ML estimates for materials that may not exist (not first-principles results)

Crystal	Symmetry	Theory	Hole mass (in the ab plane) [m_e]
ZrSb(PO4)3	No. 161	ML-r2SCAN	5.5
Rb2PtH4	No. 136	ML-r2SCAN	29.8
KTl(BH4)2	R-3m	ML-r2SCAN	1.23
La3GdCu2O8	No. 99	ML-r2SCAN	0.40
Ta9O21(PO4)	No. 82	ML-r2SCAN	5.9
Li2BaNi(PO4)2	No. 147	ML-r2SCAN	4.8
NaBaLaBr6	P-31c	ML-r2SCAN+rVV10	9.6
CoIn2O4	No. 141	ML-r2SCAN+U	4.3
YTeI	No. 164	ML-r2SCAN+rVV10	0.93
CoGaO4H2	No. 164	ML-r2SCAN+U	4.2
Ca3Hf2O7	No. 139	ML-r2SCAN	2.11
CaPtO3	No. 148	ML-r2SCAN	3.9
MnSr2O4	I41/amd	ML-r2SCAN+U	2.64
SrPtO3	No. 182	ML-r2SCAN	8.4
Y2CuO2(CO3)	No. 87	ML-r2SCAN	3.3
CsMnH3	No. 194	ML-r2SCAN	11.1
SrNbSbO6	No. 163	ML-r2SCAN	5.8
K2SnBr6	No. 148	ML-r2SCAN+rVV10	2.43
Sr2MgGe2OS6	P-421m	ML-r2SCAN	4.0
Mg2VWO6	I4/m	ML-r2SCAN+U	2.72
HgZnMnF6	No. 149	ML-r2SCAN	4.3
V2Co2InBi	I-42d	ML-r2SCAN	1.10
Rb2AlF5	No. 123	ML-r2SCAN	6.5
CaO2	No. 139	ML-r2SCAN	2.52